Surrogate-model predictions

{"compound": "diamond cubic Si", "space_group": "Fd-3m", "system": "complex of Bi substituting for Si and substitutional Mg on the Si sublattice", "method": "estimated HSE06", "binding energy of the -1 complex [eV]": 1.3}
{"compound": "CaF2", "space_group": "Fm-3m", "system": "Re(i) with charge +1, fluorite-type", "method": "estimated HSE06", "migration energy [eV]": 1.93}
{"compound": "Si3N4", "space_group": "P63/m", "system": "O(i)(+2), β-phase", "method": "ML-estimated r2SCAN", "migration barrier [eV]": 1.35}
{"compound": "zinc-blende InP", "system": "Ag on In's site next to Li on In's site", "method": "surrogate HSE06", "binding energy (positive if they attract) (Ag_In(0) + Li_In(-1) → Ag_In–Li_In(-1)) [eV]": 0.56}
{"compound": "AlN", "system": "Ar_i with charge 0, wurtzite", "method": "ML-predicted r2SCAN", "long-range migration barrier [eV]": 0.98}
{"compound": "monoclinic ZrO2", "system": "Be-on-Zr substitution directly beside N substituting for O", "method": "ML-estimated HSE06", "binding energy (attraction positive) for Be_Zr(0) + N_O(+5) → Be_Zr–N_O(+5) [eV]": 3.93}
{"compound": "In2O3", "space_group": "Ia-3", "system": "Ta migration by the interstitial mechanism, bixbyite, charge +1", "method": "estimated r2SCAN", "long-range migration barrier [eV]": 1.81}
{"compound": "ZnSe", "system": "vacancy-assisted Hf on Zn sites (with V_Zn) with charge 0, zinc-blende", "method": "estimated r2SCAN", "migration barrier [eV]": 1.61}